Estimates, from a fitted model

# ML-estimated Debye temperature [kelvin]; ML-estimated formation enthalpy per atom [eV/atom]
NaZnVO4 (No. 62) is 420 -2.24
ScNbTi is 290 -0.05
Pr2Mn5B4 is 450 -0.37
FePd2O2 (P21/m) is 310 -0.90
Sb1.88Ru0.12O5 is 470 -1.48
NiSbRh (No. 129) is 300 -0.39
Ca3Fe2Zr3O12 is 580 -3.17
LaSb4 is 200 -0.58
Pr(Si3Ru)4 is 540 -0.48
EuIr2 is 220 -0.58
ZrS1.9O0.1 is 270 -1.85
Hg2Os2S7 is 190 -0.31
YFe6Si6 is 640 -0.47
LaNiBSb is 310 -0.74
Rh0.88Ru0.12 is 480 0.01
SiH9FeC3OBr2 (No. 14) is 240 -0.43
ScFe6Ge1.5Ga4.5 is 400 -0.35
Ti5AlPb2 (No. 140) is 300 -0.32
Tb2AgGe is 250 -0.71
CaPt2P2 is 240 -0.90
CeCr4P12 is 560 -0.56
V0.68Ni0.32 is 440 -0.13
LaAl13 is 440 -0.16
ErScPd (No. 189) is 200 -0.72
VLa2BrS4 is 260 -1.99
Mn0.4693Al0.498V0.0247Co1.008 is 460 -0.34
Ba2Cu6As5 (No. 139) is 240 -0.45
Nd2Ni2B13 is 720 -0.47
ZrCu6Ge8Pd10 is 260 -0.44
TmNiS is 310 -1.35
Ca5Cr2Pt2 is 220 -0.42
Hf0.9Zr0.1NbTm is 200 -0.08